ML-r²SCAN with hybrid band edges gives the 4H-SiC/a-Sm0.6La0.4O1.5 interface (remark: a learned potential made the glass; this method failed a lab check; 4f levels left out) an electron barrier of -0.2 eV. ML-r²SCAN+rVV10 with HSE06 band edges gives ML GaTe contacted by TiC(100) (remark: this method failed a lab check) an electron barrier of 0.9 eV.